Estimates, from a fitted model

Worth remembering: Y4Mn2GaC6 has an ML-estimated rigidity modulus of 80 gigapascals.